Neural-network predictions for real and hypothetical materials (not calculations)

Task: estimate the ML-r²SCAN with HSE06 band edges result for CuAl₂ deposited on O-terminated diamond(100) (remark: this method failed a lab check).
Answer: n-type SBH 3.11 eV